formula, space group, system, theory, remark, result
Si-Ta-Sr-O glass (cation ratio Si:Ta:Sr = 67:25:8), -, -, an ML model of a learned potential, -, density 3.67 g/cm³
Ru(10-10) (P63/mmc) on a Gd2Sn2O7(110) (Fd-3m) substrate, -, -, ML-r2SCAN+rVV10 with HSE06 band edges, this method failed a lab check; 4f levels left out, electron barrier 1.41 eV
V2Ga5 on a CdZnTe2(110) substrate, -, -, ML-r²SCAN, -, interface energy 1.10 J/m²
CaMg3Ge (calcium magnesium germanide), P21/m, -, ML-r²SCAN, -, bulk modulus 39.7 GPa
ScOIn2, Fm-3m, -, ML-r²SCAN, -, estimated band gap 0.00 eV
two-layer Sn2Bi2Te5 slab, -, -, ML-r2SCAN+rVV10, this method failed a lab check, work of separation 0.319 J/m²
AgZn2InTe4 (silver zinc indium telluride), I-42m, (001)-oriented surface, ML-r2SCAN+rVV10, -, surface energy 0.47 J/m²
GaAs0.5625Sb0.4375/In0.1875Al0.1875Ga0.625As0.4375P0.5625 heterojunction grown on In0.1875Al0.8125As(110), -, -, ML-HSE06+SOC, this method failed a lab check, electron barrier from the first layer into the second 0.03 eV
Rb4OsH6 (rubidium osmium hydride), R-3c, -, ML-r²SCAN, -, mean electron effective mass 0.91 electron masses
Co(0001) (P63/mmc) on top of PrAlO3(01-12) (R-3c), -, -, ML-r2SCAN+rVV10, this method failed a lab check, work of separation 1.46 J/m²
β-Al0.5In0.5GaO3/β-In0.25Ga1.75O3 on β-Ga2O3(001), -, -, an ML model of a dielectric-dependent hybrid+SOC, this method failed a lab check, electron barrier from the first layer into the second -0.12 eV
Mg5ZrSb2S4O6, C2/m, (001) surface, ML-r²SCAN, -, ionization potential 5.32 eV